Machine-learning estimates for real and hypothetical materials (not calculations).

amorphous Hf71Ti15La14 oxide was studied in ML-r²SCAN (remark: a learned potential made the glass), where its static dielectric constant equals 21.1. Within ML-r²SCAN, a-(HfO2)0.865(La2O3)0.081(TiO2)0.054 (remark: a learned potential made the glass) is found to have a static dielectric constant of 20.4. Within ML-r²SCAN, TiO2–Ta2O5–La2O3–Nb2O5 glass (49.6 mol% TiO2, 22.6 mol% Ta2O5, 16.5 mol% La2O3, 11.3 mol% Nb2O5) (remark: a learned potential made the glass) is found to have a static dielectric constant of 23.9. Within ML-r²SCAN, a-(Ta2O5)0.316(SiO2)0.355(ZrO2)0.329 (remark: a learned potential made the glass) is found to have a static dielectric constant of 13.4. Within ML-r²SCAN, a-(Al2O3)0.455(GeO2)0.455(P2O5)0.061(WO3)0.03 (remark: a learned potential made the glass) is found to have a static dielectric constant of 7.8. Within ML-r²SCAN, amorphous Y49Hf36Al15 oxide (remark: a learned potential made the glass) is found to have a static dielectric constant of 17.7. amorphous Ge22As34Te16Se28 was studied in ML-r²SCAN (remark: a learned potential made the glass), where its static dielectric constant equals 14.3. Within ML-r²SCAN, amorphous Si94Pd6 oxynitride with 40% N (remark: a learned potential made the glass) is found to have a static dielectric constant of 6.10. Within ML-r²SCAN, a-La30Cu16B25H29 (at.%, 2.124 g/cc) (remark: a learned potential made the glass) is found to have a static dielectric constant of 16.6. Within ML-r²SCAN, a-LaO0.965N0.357 (remark: a learned potential made the glass) is found to have a static dielectric constant of 27.6. amorphous Ta53Hf33Al14 oxide was studied in ML-r²SCAN (remark: a learned potential made the glass), where its static dielectric constant equals 16.6. Within ML-r²SCAN, a-(La2O3)0.515(SiO2)0.485 (remark: a learned potential made the glass) is found to have a static dielectric constant of 18.6. a-(TiO2)0.837(Al2O3)0.163 was studied in ML-r²SCAN (remark: a learned potential made the glass), where its static dielectric constant equals 23.1. a-(SnO2)0.47(In2O3)0.205(ZnO)0.325 was studied in ML-r²SCAN (remark: a learned potential made the glass), where its static dielectric constant equals 15.3. Within ML-r²SCAN, a-(TeO2)0.736(Al2O3)0.149(TiO2)0.115 (remark: a learned potential made the glass) is found to have a static dielectric constant of 16.0. Within ML-r²SCAN, a-(ZrO2)0.862(Y2O3)0.064(SiO2)0.074 (remark: a learned potential made the glass) is found to have a static dielectric constant of 21.8. Within ML-r²SCAN, amorphous In54Sn39Ga7 oxide (remark: a learned potential made the glass) is found to have a static dielectric constant of 15.4. Within ML-r²SCAN, a-(Na2O)0.299(SrO)0.532(HfO2)0.117(SiO2)0.052 (remark: a learned potential made the glass) is found to have a static dielectric constant of 11.9. amorphous In84Ga8Sn8 oxide was studied in ML-r²SCAN (remark: a learned potential made the glass), where its static dielectric constant equals 15.8. amorphous Hf72Mg18Ti10 oxide was studied in ML-r²SCAN (remark: a learned potential made the glass), where its static dielectric constant equals 19.0. Within ML-r²SCAN, a-Zn50Fe19H31 (at.%, 2.417 g/cc) (remark: a learned potential made the glass) is found to have a static dielectric constant of 16.7. Within ML-r²SCAN, a-(SiO2)0.69(HfO2)0.31 (remark: a learned potential made the glass) is found to have a static dielectric constant of 6.45. Within ML-r²SCAN, a-(B2O3)0.615(Al2O3)0.22(BaO)0.165 (remark: a learned potential made the glass) is found to have a static dielectric constant of 5.60. amorphous Co65Al35 oxide was studied in ML-r²SCAN (remark: a learned potential made the glass), where its static dielectric constant equals 11.6.